Calculated results with some random noise added

Task: estimate the approximate HSE06 result for a C–vacancy defect pair (CO–VO) in HZO in Pc, No. 7 (modeled as an ordered alloy).
Answer: (2-/4-) transition level below the conduction band 0.78 eV

Task: estimate the approximate HSE06 result for a Mn–vacancy defect pair (MnGa–VGa) in gallium nitride.
Answer: (0/-) acceptor level below the conduction band 1.55 eV

Q: What does approximate HSE06 give for a H–H defect pair (H(i)–H(i)) in bixbyite yttria?
A: The (2+/0) transition level below the conduction band is 1.98 eV.

Q: What does approximate HSE06 give for a N–Ta defect pair (NO–TaHf) in hafnia in Pca21, No. 29?
A: The donor ionization energy (+/0) is 3.96 eV.

Task: estimate the approximate HSE06 result for a Ga–La defect pair (GaZr–LaZr) in m-zirconium dioxide (remark: the host may rearrange around Ga_Zr–La_Zr(0)).
Answer: (0/2-) transition level below the conduction band 3.7 eV

Q: What does approximate HSE06 give for an Y–H defect pair (Y(Hf)–H(i)) in hafnium silicate in I41/amd, No. 141?
A: The donor ionization energy (+/0) is 7.44 eV.

Q: What does approximate HSE06 give for a Ca–Ga defect pair (CaAl–GaAl) in sapphire (aluminum oxide)?
A: The (0/-) acceptor level below the conduction band is 7.22 eV.

Q: What does approximate HSE06 give for C on N's site next to a vacancy of N in h-BN in P63/mmc (remark: C_N–v_N(-1) has rearranged away from the named sites; at or just beyond a band edge in HSE06)?
A: The (-/2-) double acceptor level below the conduction band is 0.27 eV.